Rough figures, taken from calculations and perturbed at random.

For a PbI2/PtTeS van der Waals heterostructure (remark: this method failed a lab check: barrier for holes), we find the approximate r2SCAN+rVV10 with HSE06 band edges hole barrier from the lower sheet into the upper to be about 0.30 eV.
Estimated valence offset (film less substrate) for the cubic BaS (100)/cubic LiCl (100) interface (approximate r2SCAN+rVV10 with HSE06 band edges): 1.8 eV.
Within the approximate r2SCAN+rVV10 approximation, the work of separation for P4/nmm SnO(001) on F-43m CdSe(100) takes the value about 0.7 J/m².
Turning to the fluorine-titanium pair (FO–TiHf) in polar orthorhombic HfO2 (Pca21), the approximate r²SCAN binding energy (positive if they attract) (F_O(+1) + Ti_Hf(+1) → F_O–Ti_Hf(+2)) amounts to -0.16 eV.
The entry for H solute in Al at 800 K records the approximate r²SCAN segregation energy at the deepest site as -0.16 eV.
The short answer is that the approximate HSE06 migration barrier (in all three dimensions) for vacancy-mediated calcium diffusion on the indium sublattice in zinc blende InP (-4 charge state) (remark: The guest and the vacancy have formal charges of one sign, so they may repel, and be kept together only by the definition) is 1.85 eV.
For the AlN/GaN(0001) heterojunction with an interfacial Bi_N defect (areal density 2.85 × 10¹⁴ cm⁻²), we find the approximate r²SCAN segregation energy (from the interior of AlN) to be about -2.14 eV.
System: the tin-titanium pair (SnHf–TiHf) in monoclinic HfO2 (P21/c); functional: approximate HSE06; binding energy (positive if they attract) (between neutral defects): about 0.0 eV.
With approximate HSE06 + spin-orbit coupling, the shift of the electron barrier for Ga in place of Ge in the film of an a-Ti0.50(Si,Ge)0.50-on-Si0.5Ge0.5 contact (site 15 of wide sample 3, coordination 6 Ti + 1 Ge + 1 Si) is 0.03 eV.
In this work, the electron barrier from the lower sheet into the upper for an YOI/MoSe2 van der Waals heterostructure at the approximate r2SCAN+rVV10 with HSE06 band edges level is about 1.23 eV.
For reference, the approximate r2SCAN+rVV10 with HSE06 band edges hole barrier from the lower sheet into the upper for a CdPSe3/MoSe2 van der Waals heterostructure (remark: this method failed a lab check: barrier for holes) is about 0.4 eV.
